Estimates, from a fitted model

Columns: ML-estimated band gap [eV]; ML-estimated Youngs modulus [GPa]; ML-estimated melting point [K]; ML-estimated highest optical phonon frequency [cm^-1]
Cd₀.₃₁Zn₀.₆₉Se, 2.3 63 1501 220
Ba0.18Ca1.82MnWO6, 2.2 162 1939 810
Cu1 Hf1 Te4 Tl2, 0.56 34.1 1100 190
As₀.₈₅Nb₀.₁₅F₃, 4.2 18.0 390 740
CsGa₀.₉₇Al₀.₀₃O₂, 4.9 77 1594 770
Br4 K1 O1 V1, 1.4 15.2 489 800
Al4 O4 Se4 Ti1 (C2/m), 1.0 87 1495 770
Er₂CdS₃.₂Se₀.₈, 2.4 64 1764 320
Cu2Zn0.71Cd0.29SnO4, 1.9 101 1421 720
Br2 O8 S1, 4.3 25.9 369 1100
As1 K1 S2, 2.2 20.4 690 400
Ca0.72Ni0.28TiGeO5, 2.9 146 1612 890
Bi2 Cl12 Cu1 Rb4, 2.0 21.1 755 320
As0.6432P0.0268S2, 2.4 20.4 494 500
NaAlS2, 4.3 39.6 1269 480
As1 Hg2 S3 Se2 Tl3, 1.6 28.8 715 350